Estimated by a model fitted to DFT

cubic ScRh₃(100) covered by orthorhombic chrome carbide (001) was studied in estimated r2SCAN+rVV10, where its work of separation equals 5.6 J/m².

hexagonal Hf₃Al₃C₅(0001) covered by rhombohedral nickel subsulfide (101̄1) was studied in estimated r2SCAN+rVV10, where its work of separation equals 2.5 J/m².

Ccce AuSn4(010) on Pm-3m HoTl(111) was studied in estimated r2SCAN+rVV10, where its work of separation equals 2 J/m².

P213 CoSi(110) on Pm-3m NbIr3(110) was studied in estimated r2SCAN+rVV10, where its work of separation equals 4.7 J/m².